Estimated by a model fitted to DFT

ML-estimated HSE06 run on HfO2 (hafnia) (space group Pca2_1), H-Li pair (H_i–Li_i) (remark: shallow levels aren't counted) finished: (2+/0) defect level above the top of the valence band = 3.82 eV
surrogate HSE06 run on anatase titania, Sn-Ta pair (SnTi–TaTi) finished: pairing energy for Sn_Ti^{0} + Ta_Ti^{+} ⇌ (Sn_Ti-Ta_Ti)^{+} (energy cost of separating the pair) = -0.04 eV
ML-estimated HSE06 run on cubic boron arsenide, B-O pair (B_i–O_i) (remark: shallow levels aren't counted) finished: (+/0) defect level above the top of the valence band = 1.07 eV
surrogate HSE06 run on HfZrO4 (HZO) (space group Pc), Al-Co pair (Al_Hf–Co_i), alloy in an ordered configuration finished: pairing energy for Al_Hf^{-} + Co_i^{2+} ⇌ (Al_Hf-Co_i)^{+} (energy cost of separating the pair) = 1.2 eV